1. Ca2Sb2S5 [P2_1/c, no. 14]: ML-r2SCAN+rVV10 (remark: without LO-TO splitting) top zone-centre optical mode 354 cm-1
2. AlxGa1−xSb (x = 0.0625)/In0.1875Al0.8125As0.1875Sb0.8125 heterojunction, coherently strained to (001)-oriented In0.125Al0.875As: ML-HSE06 + spin-orbit coupling (remark: this method failed a lab check) CBO (second layer − the first layer) -0.2 eV
3. amorphous In78Ni17Ge5 oxide: ML-r2SCAN+rVV10 (remark: a learned potential made the glass) formation energy per atom -1.8 eV/atom
4. Mg0.3125Zn0.6875O/GaN on GaN(10−10): ML-HSE06 + spin-orbit coupling (remark: this method failed a lab check) VBO (first layer − the second layer) -0.2 eV